Estimated by a model fitted to DFT

Crystal & Space group & Case & Functional & Result \\
\hline
monoclinic HfO2 & - & Ba-on-Hf substitution immediately neighbouring Re occupying one Hf site & estimated HSE06 & binding energy for Ba_Hf(-2) + Re_Hf(+3) → Ba_Hf–Re_Hf(+1) 1.8 eV \\
4H-SiC & P63mc & nearest-neighbor pair of an extra, interstitial Fe atom and an As_Si substitution & estimated HSE06 & complex binding energy, As_Si(+1) + Fe_i(0) → As_Si–Fe_i(+1) 0.05 eV \\